Values estimated by a neural network for real and hypothetical materials (not calculations)

Crystal; Symmetry; System; Method; Remark; Result
Ir (iridium); No. 225; isolated Sn impurity; ML-DFT (r2SCAN); -; heat of solution from its element 0.57 eV
melt-quenched amorphous La-Zr-Lu-Ti-O (cation ratio La:Zr:Lu:Ti = 47:28:17:8); -; -; ML-r2SCAN with HSE06's shift; "a learned potential made the glass; this method failed a lab check"; predicted Tauc gap 4.74 eV
Nb3Te/H-terminated diamond (110) interface; -; -; ML-r2SCAN with HSE06 band edges; this method failed a lab check; electron barrier 4.91 eV
Tl6Ti2O13; No. 148; -; ML-DFT (r2SCAN); -; mean lattice thermal conductivity with one isotope of each element at 300 K by the Boltzmann equation in r2SCAN 2.19 W/(m K)